These calculated values have been blurred a little, so none is exact

orthorhombic HfO$_2$ [No. 29], W replacing Hf (W$_{Hf}$) / approximate HSE06 / charge-state transition level (0/-1) referenced to the VBM: 4.98 eV
wurtzite AlN [No. 186], Mg replacing Al adjacent to Ge replacing Al (Mg$_{Al}$–Ge$_{Al}$) / approximate HSE06 / charge-state transition level (+1/0) referenced to the VBM: 0.37 eV
4H-SiC [P63mc], P on C's site next to S on C's site / approximate HSE06 (remark: at or just beyond a band edge in HSE06) / charge-state transition level (0/-1) referenced to the VBM: 3.06 eV
β-Ga$_2$O$_3$ [No. 12], Mg replacing Ga adjacent to Ge replacing Ga (Mg$_{Ga}$–Ge$_{Ga}$) / approximate HSE06 / charge-state transition level (+1/0) referenced to the VBM: 0.52 eV